Estimates for ideal, clean interfaces

YGe(010) grown on Pt(111) / estimated r2SCAN+rVV10 / separation work: 3.79 J/m2
hexagonal Co(0001) grown on Li3P(0001) / estimated r2SCAN+rVV10 (remark: this method failed a lab check: work of separation) / separation work: 1.73 J/m2
SrPd2(100) grown on ZrS(001) / estimated r2SCAN+rVV10 / separation work: 1.44 J/m2
SrSb2O6(10-11) grown on CaIn2P2(0001) / estimated r2SCAN+rVV10 / separation work: 1.57 J/m2
Ti5Te4(110) grown on PtS2(0001) / estimated r2SCAN+rVV10 (remark: this method failed a lab check: work of separation) / separation work: 0.53 J/m2
cubic La(111) grown on TaC(100) / estimated r2SCAN+rVV10 / separation work: 2.5 J/m2
Ta3B2(110) grown on MgSe2(110) / estimated r2SCAN+rVV10 (remark: this method failed a lab check: work of separation) / separation work: 3.42 J/m2
tetragonal ZrO2(100) grown on Li3P(0001) / estimated r2SCAN+rVV10 / separation work: 1.46 J/m2
Fm-3m YSe(100) on Pm-3m ScF3(100) / estimated r2SCAN+rVV10 (remark: this method failed a lab check: work of separation) / separation work: 0.71 J/m2
Ti(10-11) grown on BaO(100) / estimated r2SCAN+rVV10 (remark: this method failed a lab check: work of separation) / separation work: 1.91 J/m2
CuCrO2(1-102) grown on As2O5(100) / estimated r2SCAN+rVV10 / separation work: 1.51 J/m2
P63/mmc Zr(10-10) on P6/mmm NbAu2(10-10) / estimated r2SCAN+rVV10 / separation work: 4.2 J/m2